Surrogate-model predictions

h-BN, O-on-N substitution paired with the F interstitial at nearest-neighbour distance by ML-estimated HSE06 => energy released by the reaction O_N(+1) + F_i(-1) → O_N–F_i(0) 2.54 eV
germanium, S on Ge's site next to interstitial Co by estimated HSE06 => binding energy for all-neutral constituents 0.74 eV
hafnon, HfSiO4, complex of gallium in place of one hafnium atom and magnesium at a hafnium site by ML-predicted HSE06 => neutral-state association energy 0.83 eV
wurtzite GaN, magnesium atom occupying a gallium site paired with a hydrogen atom at an interstitial site by ML-predicted HSE06 => complex binding energy with E_F at the conduction band's bottom 0.38 eV
C (Fd-3m), nearest-neighbor pair of a N_i interstitial and a Nb_C substitution by estimated HSE06 => binding energy for E_F pinned at the conduction band's bottom 1.74 eV
4H-SiC, interstitial Cu beside an Al atom occupying a Si site by ML-estimated HSE06 => stabilization energy of the pair in Al_Si(-1) + Cu_i(+1) → Al_Si–Cu_i(0) 0.85 eV
wurtzite ZnO, As on O's site next to Zn on O's site by estimated HSE06 => E_B (neutral) 1.83 eV
2H-MoS2 (P63/mmc), Mn_Mo-Ti_Mo pair by ML-HSE06 => energy released by the reaction Mn_Mo(+1) + Ti_Mo(-1) → Mn_Mo–Ti_Mo(0) 0.48 eV
bixbyite Y2O3, Cu on the Y site paired with a Zn_Y substitution by ML-predicted HSE06 => binding energy (positive if they attract) (between neutral defects) 1.11 eV
zinc-blende GaAs (F-43m), S_As substitution next to interstitial Ga by estimated HSE06 => binding energy (positive if they attract) (between neutral defects) 0.53 eV
o-HfO2 (Pca21), O_Hf-Be_i complex by ML-HSE06 => equilibrium binding energy at the host's own trapped hole's level 0.01 eV
alpha-Al2O3 (R-3c), nearest-neighbour pair of In occupying one Al site and the Sc-on-Al substitution by ML-HSE06 => equilibrium binding energy at the conduction band's bottom 0.48 eV
beta-Ga2O3 (C2/m), one P atom in place of a host Ga atom adjacent to one N atom in place of a host O atom by estimated HSE06 => reaction energy gain for N_O(-1) + P_Ga(+2) → N_O–P_Ga(+1) 1.59 eV
Si, substitutional arsenic complexed with vanadium at an interstitial site by surrogate DFT-HSE06 => binding energy (positive if they attract) (Fermi level at the conduction band's bottom) 0.49 eV
zinc-blende SiGe (F-43m), Sb on Si's site next to vanadium (V, which isn't a vacancy) on Ge's site, an ordered alloy by surrogate HSE06 => pair binding energy for neutral defects (positive if bound) 1.91 eV
rutile SnO2 (P42/mnm), silver replacing a tin atom next to antimony in place of one tin atom by ML-HSE06 => binding energy (positive if they attract) (Ag_Sn(-3) + Sb_Sn(+1) → Ag_Sn–Sb_Sn(-2)) 1.32 eV